Surrogate-model predictions for known or invented materials

HoInOSe2 [P4/nmm, tetragonal]
functional: ML-DFT (r2SCAN)
in-plane (ab) electron effective mass: 0.272 m_e

Ca3AsP2H3 [P-31m, trigonal]
functional: ML-r2SCAN+rVV10
in-plane (ab) electron effective mass: 0.38 m_e

Ca3MgSe4 [P4/mmm, tetragonal]
functional: ML-r2SCAN+rVV10
in-plane (ab) electron effective mass: 0.36 m_e

YCu3Se3 [R-3, rhombohedral]
functional: ML-DFT (r2SCAN)
in-plane (ab) electron effective mass: 0.71 m_e